- Cu2CdSnTe3S [No. 2]: ML-r2SCAN estimated volume deformation potential of the minimum direct band gap -1.79 eV